GaAs/AlSb heterostructure, pseudomorphic on InAs(001)
functional: ML-HSE06+SOC
remark: this method failed a lab check
hole barrier from GaAs into AlSb: 0.12 eV

LiN2Nb (I41/amd, no. 141)
functional: ML-r2SCAN, quasi-harmonic to first order
αV/3 at 300 K (r2SCAN): 15.6 10⁻⁶/K